Approximate values from a learned model for known or invented materials.

triclinic Ba2Hg2AsPdF7 in P-1 by ML-hybrid DFT (HSE06) => electronic permittivity 3.64
monoclinic Ba2Bi2O5 in P21/c by ML-DFT (r2SCAN) => electronic permittivity 4.88